Surrogate-model predictions for real and hypothetical materials (not calculations).

* Pd$_2$Ir$_2$Bi$_3$AgMg$_4$ [P$\bar{3}$m1]: ML-r2SCAN meta-GGA bulk elastic modulus 99 GPa
* a-Si$_{33}$Al$_{2.2}$Ta$_{1.1}$O$_{47.2}$N$_{16.6}$: ML-HSE06 hybrid DFT (remark: a learned potential made the glass) predicted bandgap with tail states 4.2 eV